- cubic Al1 Ru1 Ta1 V1 (space group F-43m, No. 216): ML-r2SCAN mdh* 1.2 m_0
- monoclinic F6 Mg1 Rb1 Sc1 (space group P21/m, No. 11): ML-r2SCAN mdh* 17 m_0